Estimates only: a machine-learned model predicted what each named method would give, and no value below is a calculation or measurement. Some random noise has been added.

The relaxed interfacial work of separation that surrogate r2SCAN+rVV10 assigns to the Bi(0001)/rhombohedral oxyfluoride-type YOF(0001) boundary decorated with F at 1.57 monolayer coverage (remark: this method failed a lab check: a work of adhesion's change between two substrates) is 0.42 J/m².
For the Ag(111)/ZrO2-ended BaZrO3(001) (cubic perovskite structure) interface after the addition of S at 13.6 atoms per nm² (remark: this method failed a lab check: a work of adhesion's change between two substrates), we find the surrogate r2SCAN+rVV10 interfacial work of separation to be 0.6 J/m2.
The surrogate r2SCAN+rVV10 work of adhesion (energy per area to part the interface into relaxed surfaces, leaving the impurity where the energy is lower) for the Pd(001)/corundum-type Al2O3(11-20) interface with Cl impurities at 1.1e15 cm⁻² (remark: this method failed a lab check: a work of adhesion's change between two substrates) is 0.68 J/m².
Going by surrogate r2SCAN+rVV10, the relaxed separation energy per unit area for the Pd(111)/Ta2C(01-12) (anti-CdI2 structure) interface after the addition of C at a dose of 1.3e15 cm^-2 (remark: this method has passed no lab check, and failed one on pairs that react) should be 2.53 J/m2.
Evaluating the work of separation (relaxed separated slabs minus the joined interface, per unit area, with the impurity on its preferred side) for the Pt(111)/fluorite-type CeO2(111) interface with H impurities at 5.6e14 cm⁻² (remark: not checked against measurements) with surrogate r2SCAN gives about 0.7 J/m².
With surrogate r2SCAN+rVV10, the separation energy per unit area (after relaxation, impurity kept on the side that minimizes the energy) for the Sn(100)/Si3N4(0001) (β-silicon nitride structure) interface with 3.3e14 N atoms per square centimetre (remark: this method failed its lab check) is 0.7 J/m².
Based on surrogate r2SCAN, the relaxed film-substrate work of separation for the Cr(110)-on-wurtzite-type ZnO(10-10) interface carrying 1.4e15 N atoms per square centimetre (remark: not checked against measurements) is estimated at about 0.8 J/m2.
The short answer is that the surrogate r2SCAN work of separation (relaxed, with the impurity staying on whichever surface gives the lower energy) for Sr(111) in contact with C-ended tungsten carbide-type WC(0001) across an interface containing 4.3e14 F atoms per square centimetre (remark: not checked against measurements) is 3.9 J/m2.
Q: What is the surrogate r2SCAN+rVV10 relaxed work of separation (cost per unit area of detaching the film, with the impurity on the more favourable face) for Cu(001) in contact with Fe2P-type Pd2Si(11-21) across an interface containing an amount of Cl equivalent to 0.94 ML (remark: this method has passed no lab check, and failed one on pairs that react)? A: about 2.0 J/m2.
The surrogate r2SCAN prediction for the relaxed separation work of the interface between Pd(111) and ZrO2(-111) (baddeleyite structure) containing a sheet density of 2.3e14 Cl atoms per cm² (remark: not checked against measurements) is about 0.17 J/m2.
Using surrogate r2SCAN+rVV10, we find that the relaxed work of separation (cost per unit area of detaching the film, with the impurity on the more favourable face) for the Ag(001)-on-fluorite-type BaF2(111) interface carrying a sheet density of 5.1e14 O atoms per cm² (remark: this method failed a lab check: a work of adhesion's change between two substrates) is about 0.6 J/m2.
When the Cr(110)/rock salt-type NaF(001) boundary decorated with 1.6 S atoms per square nanometre (remark: this method failed a lab check: a work of adhesion's change between two substrates) is treated with surrogate r2SCAN+rVV10, the interfacial work of separation is 0.5 J/m².
